Estimates for ideal, clean interfaces

Calculations on P-4m2 InGaSb₂ (112) [zincblende (110)]/P-3m1 SnS₂ (0001) with ML-predicted r²SCAN+rVV10 yield a separation work of 0.17 J/m^2. With ML-predicted r²SCAN+rVV10, we obtain for Fm-3m YH₂ (110)/F-43m CdSe (110) (remark: this method failed a lab check: work of separation) a separation work of 1.13 J/m^2. Calculations on R-3m MoB₂ (10-14)/P-3m1 AgScSe₂ (10-14) with ML-predicted r²SCAN+rVV10 (remark: this method failed a lab check: work of separation) yield a separation work of 1.33 J/m^2. Calculations on P2₁3 PdGa (111)/P3₁21 Te (10-10) with ML-predicted r²SCAN+rVV10 (remark: this method failed a lab check: work of separation) yield a separation work of 1.53 J/m^2.